Nominal ML-estimated Debye temperature of Be0.15Mg1.85FeIr5O2: 272 kelvins
Nominal ML-estimated Debye temperature of EuAu2 intermetallic: 166 kelvins
Nominal ML-estimated Debye temperature of the cobalt osmium carbide CoOs2C2: 406 kelvins
Nominal ML-estimated Debye temperature of the tungsten indium boride W5InB2 (#140): 367 kelvins